Machine-learning estimates, not calculations

SiC in P63mc, bismuth hopping via vacancies, 4H, on Si's site, paired with a vacancy of Si, charge -1 | ML-HSE06 | migration barrier 4.59 eV
m-HfO2, Lu_Hf-Mg_Hf complex | estimated HSE06 (remark: shallow levels aren't counted) | E(+1/0) − E_VBM 0.51 eV